Surrogate-model predictions

With surrogate r²SCAN+rVV10, we obtain for P63/m Ti3Se4(10-10) on Im-3m Cr(110) an interface separation energy of 2.03 J/m2. Calculations on a molybdenum monocarbide (11-20)/nickel (110) junction with surrogate r²SCAN+rVV10 yield an interface separation energy of 3.85 J/m2. With surrogate r²SCAN+rVV10, we obtain for a holmium monosulfide (100)/tungsten trioxide (001) junction (remark: this method failed a lab check: work of separation) an interface separation energy of 1.52 J/m2. With surrogate r²SCAN+rVV10, we obtain for a LiPb (10-11)/NdZn (110) junction an interface separation energy of 1.65 J/m2. With surrogate r²SCAN+rVV10, we obtain for a PtSn (10-10)/ScPt (110) junction an interface separation energy of 2.28 J/m2. With surrogate r²SCAN+rVV10, we obtain for a Mo3Ga (110)/Cu6Sn5 (100) junction an interface separation energy of 3.87 J/m2. Calculations on a Ti5Te4 (110)/Zr2InN (0001) junction with surrogate r²SCAN+rVV10 yield an interface separation energy of 2.21 J/m2. With surrogate r²SCAN+rVV10, we obtain for C2/m CuAl(11-2) on I-42m Cu2ZnGeS4(110) (remark: this method failed a lab check: work of separation) an interface separation energy of 1.21 J/m2. With surrogate r²SCAN+rVV10, we obtain for Fm-3m Al(100) on Fd-3m LaMg2(100) an interface separation energy of 2.08 J/m2. Calculations on a calcium molybdate (001)/zinc-blende boron nitride (100) junction with surrogate r²SCAN+rVV10 yield an interface separation energy of 2.76 J/m2. With surrogate r²SCAN+rVV10, we obtain for an yttrium monoselenide (100)/indium monotelluride (110) junction an interface separation energy of 1.04 J/m2. Calculations on a trinickel phosphide (110)/lithium (110) junction with surrogate r²SCAN+rVV10 yield an interface separation energy of 2.27 J/m2. With surrogate r²SCAN+rVV10, we obtain for CuZn (110) on a sodium fluoride (110) substrate (remark: this method failed a lab check: a work of adhesion's change between two substrates) a work of interfacial separation per unit area of 0.56 J/m2. With surrogate r²SCAN+rVV10, we obtain for P4/mbm YB4(100) on P-3m1 La2O2S(0001) (remark: this method failed a lab check: work of separation) an interface separation energy of 1.45 J/m2. With surrogate r²SCAN+rVV10, we obtain for an yttrium disilicate (110)/thorium oxytelluride (001) junction an interface separation energy of 0.36 J/m2. Calculations on a copper (110)/body-centered cubic tungsten (111) junction with surrogate r²SCAN+rVV10 yield an interface separation energy of 4.16 J/m2. Calculations on NiAl(110) on MgWO4(010) (wolframite structure) with surrogate r²SCAN+rVV10 (remark: this method failed a lab check: a work of adhesion's change between two substrates) yield a work of interfacial separation per unit area of 0.72 J/m2. Calculations on ruthenium aluminide (110) on an Al-ended titanium aluminum carbide 312 (0001) substrate with surrogate r²SCAN+rVV10 (remark: this method has passed no lab check, and failed one on pairs that react) yield a work of interfacial separation per unit area of 4.07 J/m2. Calculations on a PdCoO2 (01-15)/lithium (100) junction with surrogate r²SCAN+rVV10 yield an interface separation energy of 3.59 J/m2. With surrogate r²SCAN+rVV10, we obtain for Pbcn W2C(111) on P2/c ScTaO4(11-1) (remark: this method failed a lab check: work of separation) an interface separation energy of 2.54 J/m2. Calculations on P-6m2 NbN(10-11) on Pm-3m Ti3InN(100) with surrogate r²SCAN+rVV10 yield an interface separation energy of 3.54 J/m2. With surrogate r²SCAN+rVV10, we obtain for zinc (0001) on a cobalt disilicide (111) substrate (remark: this method has passed no lab check, and failed one on pairs that react) a work of interfacial separation per unit area of 1.97 J/m2. Calculations on a thorium dioxide (111)/strontium oxide (100) junction with surrogate r²SCAN+rVV10 yield an interface separation energy of 0.41 J/m2. Calculations on P63/m Ti3Se4(10-10) on R-3m CuCrO2(01-12) with surrogate r²SCAN+rVV10 (remark: this method failed a lab check: work of separation) yield an interface separation energy of 1.29 J/m2. Calculations on a chromium antimonide (10-10)/HfGeTe4 (010) junction with surrogate r²SCAN+rVV10 (remark: this method failed a lab check: work of separation) yield an interface separation energy of 0.7 J/m2. Calculations on Cmcm Ta3N5(110) on P2/c GdTaO4(001) with surrogate r²SCAN+rVV10 yield an interface separation energy of 1.43 J/m2. Calculations on gold (001) on a hafnium carbide (110) substrate with surrogate r²SCAN+rVV10 (remark: this method has passed no lab check, and failed one on pairs that react) yield a work of interfacial separation per unit area of 3.14 J/m2. Calculations on a HoTl (110)/calcium titanate (100) junction with surrogate r²SCAN+rVV10 (remark: this method failed a lab check: work of separation) yield an interface separation energy of 2.14 J/m2. With surrogate r²SCAN+rVV10, we obtain for a ZrRu (110)/barium triselenide (101) junction (remark: this method failed a lab check: work of separation) an interface separation energy of 2.83 J/m2. With surrogate r²SCAN+rVV10, we obtain for P-62m Pd2Si(10-10) on P2/c YTaO4(11-1) (remark: this method failed a lab check: work of separation) an interface separation energy of 1.09 J/m2. With surrogate r²SCAN+rVV10, we obtain for ruthenium (0001) on a B-ended scandium diboride (0001) substrate (remark: this method has passed no lab check, and failed one on pairs that react) a work of interfacial separation per unit area of 5.86 J/m2. Calculations on a zinc cyanamide (100)/barium indate (100) junction with surrogate r²SCAN+rVV10 yield an interface separation energy of 1.13 J/m2.